# A fitted model's guesses for materials that may not exist (not first-principles results)

Within ML-DFT-r2SCAN, Ag2Ca2WO6 (C2/m) (at 300 K) is found to have a lattice thermal diffusivity of 2.25 mm²/s.
La2I3Br3 (No. 13) was studied in ML-r2SCAN + SOC, where its valence-band spin-splitting energy equals 0.00 meV.
Cs2SrCdBr6 (P-3m1) was studied in ML-r2SCAN+U+rVV10 shifted to the HSE06 gap, where its limiting efficiency of a 0.5-micrometre-thick solar cell based on the direct absorption spectrum equals 0.0 %.
BaNiGe3 (No. 65) was studied in ML-DFT-r2SCAN, where its spectral reflectance R(λ) at 550 nm equals 47.5 %.
Within ML-DFT-HSE06, HfF6 (C2/c) is found to have an α_e of 7.0 Å³ per formula unit.
Within ML-DFT-r2SCAN, Au8InSi2 (No. 5) is found to have an interband contribution to ε_2 at 3 eV of 10.5.
MgCl2 (No. 72) was studied in ML-r2SCAN+rVV10 shifted to the HSE06 gap, where its real part of the refractive index for E ∥ c at 589 nm equals 1.65.
LaAuIn (P-62m) was studied in ML-DFT-r2SCAN, where its spectral reflectance R(λ) at 450 nm equals 52.1 %.